## S3Sc2 (P-1), tellurium atom occupying a sulfur lattice site (TeS), growth conditions most conducive to defect formation
ML-r2SCAN with HSE06 band edges results
remark: further charges may be stable
ΔH_f (E_F = E_VBM + E_g/2): 0.55 eV